These calculated values have been blurred a little, so none is exact.

Next is La interstitial migration in ordered zinc blende SiGe (F-43m, #216, triply positive) (remark: In r2SCAN, at the highest saddle, a mostly empty level lies below the host's valence edge, so the defect may not quite hold this charge there; At the highest saddle the closed shell isn't the lowest electronic state), where approximate DFT-r2SCAN puts the migration barrier for 3D diffusion at 1.49 eV.
Based on approximate DFT-r2SCAN, the migration barrier for 3D diffusion for V_Zr-mediated In_Zr diffusion in rock salt ZrN (Fm-3m, #225) is estimated at 4.56 eV.
In the approximate DFT-HSE06 description of Li interstitial migration in α-quartz GeO2 (P3121, #152, singly positive), the migration barrier height along [0 0 1] is 0.7 eV.
For Sn interstitial migration in zircon-type HfSiO4 (I41/amd, #141, net charge 0) (remark: The lowest form's or the saddle's largest moves, in the smaller cell and then in HSE06, add up to over 0.8 Å, so HSE06's value is less sure), approximate DFT-HSE06 gives the migration barrier height along [0 0 1] as 0.59 eV.
The migration energy in the (0 0 1) plane for S migration by the vacancy mechanism in GaN (P63mc, wurtzite, on N's site, paired with a vacancy of N, charge +2) (remark: The guest and the vacancy have formal charges of one sign, so they may repel, and be kept together only by the definition), according to approximate DFT-HSE06, is 4.35 eV.
Property: migration barrier height along [0 0 1]; system: S migration by the interstitial mechanism in HfSiO4 (I41/amd, zircon-type, charge -2) (remark: In r2SCAN a form with the displaced host atom further from the guest, or the host further rearranged, lies up to 0.7 eV below the lowest compact form); approximate DFT-HSE06 value: about 0.59 eV.
For Li interstitial migration in wurtzite ZnO (P63mc, #186, singly positive), the migration barrier height along [0 0 1] expected from approximate DFT-r2SCAN is about 0.56 eV.
We consider V_Al-mediated Fe_Al diffusion in θ-Al2O3 (C2/m, #12, triply negative, unpaired electrons: 5), for which the approximate DFT-HSE06 migration barrier height along [0 1 0] is about 2.36 eV.
As for W interstitial migration in β-Ga2O3 (C2/m, #12, net charge +6) (remark: r2SCAN's barrier changed by +0.30 eV from the smaller supercell to the larger, so it may not be converged in the cell's size; The r2SCAN search in 90 sites also met a path whose top is at only about 1.7 eV), the migration barrier height along [0 1 0] with approximate DFT-r2SCAN comes out at about 2.08 eV.
